Surrogate-model predictions

surrogate HSE06 run on SiC (P63mc), interstitial Cu atom with charge +2, 4H finished: diffusion barrier = 1.8 eV